Machine-learning estimates, not calculations

ML-r²SCAN+rVV10 gives the BaNbO₃ (110) [Pm3̄m]/NaH (100) [Fm3̄m] interface (remark: this method failed a lab check: work of separation) an interfacial work of separation of 1.18 J m⁻².
ML-r²SCAN+rVV10 predicts that P-3m1 SrZn2P2(10-11) on R-3m RbTmS2(10-11) has an interfacial work of separation of 0.62 J m⁻².
ML-r²SCAN+rVV10 predicts that Pnma PtGe(001) on Pbam Bi2Al4O9(010) (remark: this method failed a lab check: work of separation) has an interfacial work of separation of 0.68 J m⁻².
ML-r²SCAN+rVV10 predicts that the Pd₂Si (112̄1)/TiAl (101) interface (remark: this method has passed no lab check, and failed one on pairs that react) has an interfacial work of separation of 3.47 J m⁻².
ML-r²SCAN+rVV10 gives the Ca (111) [Fm3̄m]/Cu (110) [Fm3̄m] interface an interfacial work of separation of 2.49 J m⁻².
ML-r²SCAN+rVV10 predicts that the Hf-terminated SrHfO₃ (101)/Cu (111) interface (remark: this method failed a lab check: a work of adhesion's change between two substrates) has an interfacial work of separation of 1.26 J m⁻².
ML-r²SCAN+rVV10 predicts that the MgSe₂ (100) [Pa3̄]/CdS (101̄0) [P6₃mc] interface has an interfacial work of separation of 0.56 J m⁻².
ML-r²SCAN+rVV10 predicts that the CdS (110) [F4̄3m]/La₂SiO₅ (101̄) [P2₁/c] interface has an interfacial work of separation of 0.82 J m⁻².
ML-r²SCAN+rVV10 gives the Cu₁₅Si₄ (110) [I4̄3d]/ScAlN₂ (110) [Pmc2₁] [wurtzite (10-10)] interface (remark: this method failed a lab check: work of separation) an interfacial work of separation of 2.39 J m⁻².
ML-r²SCAN+rVV10 predicts that the TaNi₂ (110) [I4/mmm]/MnIr (112) [P4/mmm] interface has an interfacial work of separation of 4.44 J m⁻².
ML-r²SCAN+rVV10 predicts that the MgAg (110) [Pm3̄m]/SiC₂N₄ (100) [Pn3̄m] interface (remark: this method failed a lab check: work of separation) has an interfacial work of separation of 1.02 J m⁻².
ML-r²SCAN+rVV10 gives P42/mnm IrO2(110) on P-6m2 GaSe(0001) (remark: this method failed a lab check: work of separation) an interfacial work of separation of 0.47 J m⁻².